These calculated values have been blurred a little, so none is exact

Calculations on a missing aluminum atom adjacent to magnesium incorporated on the aluminum sublattice in theta-aluminium oxide (space group C2/m, no. 12) with approximate DFT-HSE06 (remark: Mg_Al–v_Al can rearrange into a lower defect) yield a binding energy of the complex for neutral defects (isolated defects minus complex) of 0.11 eV.